ML estimates for materials that may not exist (not simulated directly):

When Y5Cu3As10Pd2 (space group P4/nmm) is calculated with ML-r2SCAN meta-GGA, the longitudinal wave velocity is 4.71 km/s.
We ran ML-r2SCAN meta-GGA on CaY$_{2}$Ni$_{4}$Au$_{2}$ (space group No. 12) and found that its C$_{66}$ is 40.7 GPa.
When Ba$_{3}$CoN$_{3}$ (space group No. 176) is calculated with ML-r2SCAN meta-GGA, the K/G is 1.87.
We ran ML-r²SCAN + SOC on Na$_{2}$SnIr$_{2}$S$_{6}$ (space group No. 12) and found that its SOC-induced valence-band spin splitting is 0.00 meV.
When Mg$_{4}$UAl$_{11}$VFe$_{4}$ (space group No. 139) is calculated with ML-r2SCAN meta-GGA, the v$_{m}$ is 4.25 km/s.
We ran ML-r2SCAN meta-GGA on Sc$_{2}$Ta$_{5}$Nb$_{6}$Ge$_{8}$ (space group No. 31) and found that its avg. Im ε$_{inter}$ for λ from 800 to 2500 nm is 38.5.
We ran ML-r2SCAN meta-GGA on Sr$_{6}$Ca$_{2}$Sc$_{11}$Ge$_{9}$Ir$_{12}$ (space group No. 115) and found that its volume-normalised absorption cross-section of a small spherical particle in water over 400–700 nm is 14.2 μm²/μm³.
When Rb$_{3}$Cd$_{2}$SbO$_{6}$ (space group No. 12) is calculated with ML-r2SCAN meta-GGA, the calculated density is 6.10 g/cm^3.
When Fm-3m HoAs(100) on Fdd2 Ag2O3(010) is calculated with ML-r²SCAN+rVV10 with HSE06 band edges (remark: this method failed a lab check; 4f levels left out), the hole Schottky barrier is 1.52 eV.
We ran ML-r2SCAN meta-GGA on Y6Si3PtRh2 (space group P21/m) and found that its Fermi velocity v$_{F}$ (rms) is 3.04 ×10⁵ m/s.
When a substitutional tungsten impurity at the tantalum site in Ta$_{9}$VO$_{25}$ (space group No. 82) (at the defect's most favorable μ limit) is calculated with ML-r²SCAN with HSE06 band edges (remark: further charges may be stable), the formation energy E$_{f}$ of the defect with charge -1 for a Fermi level at the top of the valence band is 4.71 eV.
We ran ML-r2SCAN meta-GGA on Ti$_{4}$Ga$_{3}$PdAu$_{2}$ (space group No. 99) and found that its imaginary part of the relative permittivity at 633 nm is 22.2.